These calculated values have been blurred a little, so none is exact

1. β-Ga2O3, nearest-neighbour configuration of one Al atom in place of a host Ga atom and Ca occupying one Ga site: approximate HSE06 fixed-charge binding energy (q = +1) 0.17 eV
2. m-HfO2, complex of one Si atom in place of a host Hf atom and a single N atom replacing O at nearest-neighbour separation: approximate HSE06 ε(+3/+2) − E_V 2.19 eV